Estimates for ideal, clean interfaces

| crystal | method | remark | ideal work of separation [J/m2] |
|---|---|---|---|
| VRh3 (110) [Pm-3m]/Pt (110) [Fm-3m] interface | estimated r2SCAN+rVV10 | - | 6.06 |
| PbS (100) [Fm-3m]/BiF3 (100) [Pnma] interface | estimated r2SCAN+rVV10 | - | 0.5 |
| ZrSi2 (010) [Cmcm]/Cr2AlC (0001) [P63/mmc] interface | estimated r2SCAN+rVV10 | - | 5.12 |
| P-6m2 WC(11-20) on F-43m CuCl(111)A | estimated r2SCAN+rVV10 | this method failed a lab check: work of separation | 1.1 |
| TaAs2 (10-1) [C2/m]/InSe (0001) [P-6m2] interface | estimated r2SCAN+rVV10 | this method failed a lab check: work of separation | 0.23 |
| BaPd (010) [Cmcm]/RuAl (100) [Pm-3m] interface | estimated r2SCAN+rVV10 | - | 2.23 |
| VB (010) [Cmcm]/Ti8C5 (01-12) [R-3m] interface | estimated r2SCAN+rVV10 | - | 6.07 |
| MoO2 (101) [P42/mnm]/ZrTe (10-11) [P-6m2] interface | estimated r2SCAN+rVV10 | - | 3.27 |